Surrogate-model predictions

ML-estimated HSE run on polar orthorhombic hafnium oxide (space group Pca2₁), titanium–lutetium defect pair (Ti_Hf–Lu_Hf) (remark: shallow levels aren't counted) finished: (0/-1) defect level above the top of the valence band = 0.7 eV
estimated HSE run on wurtzite gallium nitride, beryllium–germanium defect pair (Beᵢ–Ge_Ga) (remark: shallow levels aren't counted) finished: (+3/+1) defect level above the top of the valence band = 2.68 eV